Estimates, from a fitted model

Actually the ML-estimated volume per atom V₀ of Lu3Pd4 is 19.90 Å³.
Actually the ML-estimated formation enthalpy of ScSI is -1.8 eV/atom.
Actually the ML-estimated elastic stiffness c_33 of ZrSF6 is 52 GPa.
Actually the ML-estimated band gap of ZnTe0.9S0.1 is 2.35 eV.
Actually the ML-estimated lattice parameter of Ge0.31Mn0.69Bi2Te4 (space group R-3m) is 4.230 ångströms.
Actually the ML-estimated thermal conductivity κ of AgCdAlTe3 (space group Cm) is 1.9 W/(m K).
Actually the ML-estimated Young modulus of Ti3AuC2 is 275 GPa.
Actually the ML-estimated Young modulus of HgN4Nb4F2 is 226 GPa.
Actually the ML-estimated Debye temperature θ_D of LaB2Co2C is 491 K.
Actually the ML-estimated band gap of InP0.75As0.25 is 1.19 eV.
Actually the ML-estimated band gap of Bi1.6In0.4Se3 is 0.62 eV.
Actually the ML-estimated lattice parameter of BaCuAsF (space group P4/nmm) is 5.078 ångströms.